- orthorhombic BaScAgS3 (Cmcm): ML-DFT (r2SCAN) highest polar longitudinal frequency 325 cm-1
- tetragonal Co4Au4Fe (I4/mmm): ML-DFT (r2SCAN) Young's modulus 124 GPa